A fitted model's guesses for known or invented materials (not first-principles results):

- Ru5Al3P4 [Pm]: ML-HSE06 estimated energy band gap 0.00 eV
- GaPd2SrGe [P4/nmm]: ML-r²SCAN incompressibility 91 GPa
- amorphous B10Co58Hf20Si12 alloy: ML-r²SCAN (remark: a learned potential made the glass) ΔEf -0.24 eV/atom
- TiHf2C3 [Pnma]: ML-HSE06 estimated energy band gap 0.00 eV